Machine-learning estimates for known or invented materials.

We ran ML-r²SCAN+rVV10 with HSE06 band edges on rhombohedral Bi2Se3(0001) on top of cubic CaF2(111) and found that its VBO (film relative to the substrate) is 3.74 eV.
When Sc3Ni on amorphous SiO2 is calculated with ML-r2SCAN (remark: a learned potential made the glass), the ideal work of separation with unrelaxed surfaces is 3.45 J/m2.
We ran ML-r2SCAN on RaHgO2 [R-3m] and found that its electronic dielectric constant is 3.50.
When Ho3ZrGa12 [P-4m2, No. 115] is calculated with ML-r2SCAN, the plasma frequency ω_p is 5.09 eV.
We ran ML-r²SCAN+D3 on amorphous Si26Ga9Te54Se11 (remark: a learned potential made the glass) and found that its energy of formation (E_form) is -0.10 eV/atom.
When Ba2Ti7O16 [P312, No. 149] is calculated with ML-PBE0, the ε_s is 54.9.
When hexagonal Hf(0001)/rhombohedral BaTiF6(11-20) is calculated with ML-r²SCAN+rVV10 with HSE06 band edges (remark: this method failed a lab check), the n-type Schottky barrier is 0.47 eV.
We ran ML-r2SCAN on melt-quenched amorphous Sr0.65Ga0.35O0.783N0.261 (remark: a learned potential made the glass) and found that its energy of formation (E_form) is -2.20 eV/atom.
When Cu3Au(111) on top of ZrO2(001) (baddeleyite type) is calculated with ML-r²SCAN+rVV10 with HSE06 band edges, the n-type Schottky barrier is 1.35 eV.
When Am2Zr6UN8 [Pbam, No. 55] is calculated with ML-r2SCAN, the r2SCAN plasma frequency is 1.94 eV.
When Au alloyed with Ru (T = 700 K) is calculated with ML-r2SCAN, the grain boundary segregation free energy is -0.10 eV.
We ran ML-r2SCAN on DyTa5Ti4N8 [Pmm2, No. 25] and found that its B_0 is 288 GPa.
When melt-quenched amorphous As60Te32Se8 is calculated with ML-r²SCAN+D3 (remark: a learned potential made the glass), the energy of formation (E_form) is 0.12 eV/atom.
We ran ML-r²SCAN+rVV10 on a neutral missing strontium atom in SrSb2Te4 [Pnma, No. 62] (Sr-rich) and found that its energy of formation is 4.64 eV.
We ran ML-r2SCAN on HoScN2 [R-3m, No. 166] and found that its shear modulus is 150 GPa.
When Ni15GaAu4 [P4/mmm] is calculated with ML-r²SCAN, quasi-harmonic to first order, the r²SCAN orientation-averaged coefficient of linear thermal expansion at 300 K is 12.9 ×10⁻⁶ K⁻¹.
We ran ML-r²SCAN with HSE06 band edges on a missing beryllium atom in Be3In2O4 [P4_2/nnm, No. 134] (remark: further charges may be stable) and found that its (0/−) thermodynamic transition level above the valence band edge is 0.08 eV.
We ran ML-r2SCAN on ZrCoZn4 [F-43m, No. 216] and found that its shear modulus is 76 GPa.
When Ti2H4O9 [P-3c1, No. 165] is calculated with ML-r²SCAN+U, with HSE06's ε∞, the ε_s is 14.1.
We ran ML-HSE06 + spin-orbit coupling on In0.5Ga0.5As/In0.625Al0.3125Ga0.0625As0.6875P0.3125 on GaSb(001) (remark: this method failed a lab check) and found that its VBO (first layer relative to the second layer) is 0.24 eV.
We ran ML-r2SCAN on Mg3C on amorphous ZrO2 (remark: a learned potential made the glass; this method failed a lab check) and found that its EWF is 3.54 eV.
When Na2BaV4O12 [Fdd2, No. 43] is calculated with ML-r2SCAN, the electronic dielectric constant is 3.22.
We ran ML-r2SCAN on a PtIn2/α-Ga2O3(0001) stack and found that its interface energy is 1.39 J/m2.
We ran ML-DD-RSH-CAM on N on Se's site in GeAsSe [Pnna] (remark: further charges may be stable) and found that its (0/−) thermodynamic transition level above the valence band edge is 0.95 eV.